Ge2Sc3 (P2/c)
functional: ML-r2SCAN
θ_Debye: 416 K

BaP3 (C2/m), As dopant on a P site (As(P)), Δμ at the growth limit of lowest defect ΔHf
functional: ML-r2SCAN+rVV10 with HSE06 band edges
remark: further charges may be stable
defect formation energy at the valence band maximum (q = +2): 0.77 eV

InMg2N4P (Pmn21), 300 K
functional: ML-r2SCAN
percentage of κ_lat carried by phonon coherences: 0.3

AgGeLiO3 (Pna21)
functional: ML-r2SCAN
n_max − n_min: 0.044